Estimates, from a fitted model

# ML-estimated bulk modulus K [GPa]; ML-estimated Debye temperature θ_D [K]; ML-estimated formation enthalpy [eV/atom]
orthorhombic O3SbSm (space group Pnma) | 90 313 -2.69
Al4EuP12 | 67 428 -0.60
Zn0.64Fe0.36Se | 54 242 -0.65
BiV | 64 204 -0.03
cubic Ba2CdF7Na (space group Fd-3m) | 56 291 -3.47
OSb2 | 52 228 -0.70
AgCd2DySn2 | 61 221 -0.38
BaLi6CeCd3O9 | 90 409 -2.19
Cs7Te4 | 12 102 -1.21
CdF7KZn2 | 68 336 -2.68
Sr2LiFe2N3 | 80 374 -0.70
HfRuP0.85As0.15 | 210 306 -1.10
Eu9Fe2Ge3B6O27 | 120 426 -2.88
As5Y4 | 80 314 -1.40
Mg0.215Mn0.762O0.95S0.05 | 140 551 -2.23
Mo0.9V0.1 | 260 446 -0.06
K2PrSbO5 | 73 361 -2.45
LuIrN | 230 278 -1.18
SrNiGe2O6 (space group C2/c) | 110 440 -2.16
Si0.12Ge0.88O2 | 62 415 -2.09
O8TiW2 | 79 336 -2.46
Ni0.77Rh0.23 | 200 425 -0.02
Ba9S8 | 47 239 -2.37
HgIn4Pt5 | 140 223 -0.47